Within ML-r2SCAN+rVV10, a two-layer Fe(OH)₂ slab (remark: this method failed a lab check) is found to have a work of separation W_sep of 0.590 J/m².

Within ML-r2SCAN+rVV10, bilayer PSeS (remark: this method failed a lab check) is found to have a work of separation W_sep of 0.236 J/m².

Within ML-r2SCAN+rVV10, bilayer SeO2 (remark: this method failed a lab check) is found to have a work of separation W_sep of 0.340 J/m².

a two-layer NbOCl₂ slab was studied in ML-r2SCAN+rVV10 (remark: this method failed a lab check), where its work of separation W_sep equals 0.218 J/m².

Within ML-r2SCAN+rVV10, a two-layer CsTaCl₆ slab (remark: this method failed a lab check) is found to have a work of separation W_sep of 0.220 J/m².

a two-layer Mo₂FeBr₁₀ slab was studied in ML-r2SCAN+rVV10 (remark: this method failed a lab check), where its work of separation W_sep equals 0.224 J/m².

bilayer V2SbTe2 was studied in ML-r2SCAN+rVV10 (remark: this method failed a lab check), where its work of separation W_sep equals 0.365 J/m².

a two-layer PSe₂ slab was studied in ML-r2SCAN+rVV10 (remark: this method failed a lab check), where its work of separation W_sep equals 0.276 J/m².

Within ML-r2SCAN+rVV10, bilayer NiGa2Se4 (remark: this method failed a lab check) is found to have a work of separation W_sep of 0.272 J/m².

Within ML-r2SCAN+rVV10, a two-layer Ta₂AgS₄ slab (remark: this method failed a lab check) is found to have a work of separation W_sep of 0.404 J/m².

bilayer K2Pt(OH)6 was studied in ML-r2SCAN+rVV10 (remark: this method failed a lab check), where its work of separation W_sep equals 0.557 J/m².

Within ML-r2SCAN+rVV10, a two-layer NbOsSe₄ slab (remark: this method failed a lab check) is found to have a work of separation W_sep of 0.366 J/m².

a two-layer Ti₂BiTe₂ slab was studied in ML-r2SCAN+rVV10 (remark: this method failed a lab check), where its work of separation W_sep equals 0.376 J/m².

bilayer ReTe2 was studied in ML-r2SCAN+rVV10 (remark: this method failed a lab check), where its work of separation W_sep equals 0.338 J/m².

Within ML-r2SCAN+rVV10, a two-layer NbMnTe₃ slab (remark: this method failed a lab check) is found to have a work of separation W_sep of 0.341 J/m².

Within ML-r2SCAN+rVV10, a two-layer NbIrTe₄ slab (remark: this method failed a lab check) is found to have a work of separation W_sep of 0.364 J/m².

Within ML-r2SCAN+rVV10, a two-layer NbCrSe₅ slab (remark: this method failed a lab check) is found to have a work of separation W_sep of 0.411 J/m².

Within ML-r2SCAN+rVV10, a two-layer Ta₃SiTe₆ slab (remark: this method failed a lab check) is found to have a work of separation W_sep of 0.362 J/m².

Within ML-r2SCAN+rVV10, a two-layer VS₂Cl₂ slab (remark: this method failed a lab check) is found to have a work of separation W_sep of 0.223 J/m².

a two-layer TlGaTe₃ slab was studied in ML-r2SCAN+rVV10 (remark: this method failed a lab check), where its work of separation W_sep equals 0.299 J/m².

Within ML-r2SCAN+rVV10, a two-layer Lu₂CCl₂ slab (remark: this method failed a lab check) is found to have a work of separation W_sep of 0.236 J/m².

Within ML-r2SCAN+rVV10, a two-layer TlSiTe₃ slab (remark: this method failed a lab check) is found to have a work of separation W_sep of 0.307 J/m².

Within ML-r2SCAN+rVV10, a two-layer CuS slab (remark: this method failed a lab check) is found to have a work of separation W_sep of 0.382 J/m².